Surrogate-model predictions

| formula | symmetry | case | functional | complex binding energy (> 0 is attractive) for Li_Al (q = -2) + Y_Al (q = 0) ⇌ (Li_Al–Y_Al) (q = -2) [eV] |
|---|---|---|---|---|
| alpha-Al2O3 | R-3c, #167 | yttrium at the aluminum position complexed with lithium at the aluminum position | surrogate DFT-HSE06 | 0.24 |